{"compound": "Cd2GeP4Sn", "space_group": "I-4", "method": "ML-r2SCAN", "E_ZPE [meV atom⁻¹]": 39.1}
{"compound": "LaSe5SmSn", "space_group": "P-1", "method": "ML-r2SCAN", "E_ZPE [meV atom⁻¹]": 23.0}
{"compound": "Ac3HfSbAt9Ir", "space_group": "P63/m", "method": "ML-r2SCAN", "E_ZPE [meV atom⁻¹]": 13.6}
{"compound": "B2NbSn", "space_group": "Fm-3m", "method": "ML-r2SCAN", "E_ZPE [meV atom⁻¹]": 62.8}